amorphous Si37Ga10Te14In39 | ML-r2SCAN+rVV10 (remark: a learned potential made the glass) | formation energy 0.0 eV/atom
CoCrN2Nb6 [P4mm], N–Cr antisite pair, charge: 0 | ML-r2SCAN meta-GGA | E_f (close antisite pair) 5.2 eV
AsLa3STe4Y2 [P3m1], S_i diffusion, path: the easiest | ML-r2SCAN+rVV10 on a learned potential's paths | migration energy 1.0 eV
AsTe2ThY [P2_1/m] | ML-r2SCAN+rVV10 | shear modulus μ 19 GPa
B2O7Si2 [C2/m] | ML-HSE06 hybrid DFT | electronic contribution to the dielectric constant 2.9
La3Se4 on Si(001), with segregated Ir | ML-r2SCAN with HSE06 band edges (remark: this method failed a lab check) | electron barrier height 0.3 eV
CsLiCN2 [P4/nmm] | ML-r2SCAN+rVV10 | effective mass of electrons 0.7 m_e
Gd6La6Pt4Ru5 [P-4m2] | ML-r2SCAN, quasi-harmonic to first order | r2SCAN-calculated average linear thermal expansivity at T = 300 K 9 ×10⁻⁶ K⁻¹
(101) Ge15H64Ti surface [P1] | ML-r2SCAN+rVV10 | surface energy 0.1 J m⁻²
Cu2InAlS4 [I-42m], Zr on In's site, in the growth that favours it most | ML-r2SCAN with HSE06 band edges (remark: further charges may be stable) | defect formation energy at mid-gap 1.0 eV
CaInNi4 [F-43m] | ML-r2SCAN meta-GGA | bulk resistivity at room temperature 17 uOhm cm
Ga3Sc5Y4 [C2/m] | ML-r2SCAN meta-GGA | shear modulus μ 36 GPa
(131) Hf24O64PdTi7 surface [Cm], from the bulk band edges | ML-HSE06 hybrid DFT | ionization energy 7.7 eV
Ba4Au3 [C2/m] | ML-r2SCAN meta-GGA | shear modulus μ 9 GPa
NdFeSi2 [Cmcm], (100) surface | ML-r2SCAN+D4 | work function Φ 3.9 eV
(4-3-11) As3Ni4Te5 surface [R3] | an ML model of the study of adsorption in HSE06+D4 (starting from r2SCAN's structures) | HSE06-D4 adsorption energy of CO -0.9 eV
Al2CuNiO4 [C2/m] | ML-r2SCAN+U | predicted E_g 1.4 eV
HfMgO6V2 [P1] | ML-HSE06 hybrid DFT | predicted E_g 2.9 eV
Al0.39Sc0.29Ba0.24Si0.08O1.42 glass | ML-r2SCAN+rVV10 (remark: a learned potential made the glass) | mass density 3.9 g/cm3
ML antimonene/NiSi2(111) | ML-r2SCAN+rVV10 | unrelaxed work of separation W_sep 0.8 J m⁻²
amorphous Co52B37Fe11 | ML-r2SCAN meta-GGA (remark: a learned potential made the glass) | mass density 7.7 g/cm3
Ca2O6RuSr2 [Pna2_1], calculated at 300 K | ML-r2SCAN meta-GGA | phonon thermal conductivity of the isotopically pure crystal 2.9 W/m·K
amorphous In59Zn24Sn17 oxide | ML-r2SCAN+rVV10 (remark: a learned potential made the glass) | formation energy -1.7 eV/atom
Ce3Co3Cs4H24Na2 [Cm] | ML-r2SCAN meta-GGA | effective mass (holes) 37 m_e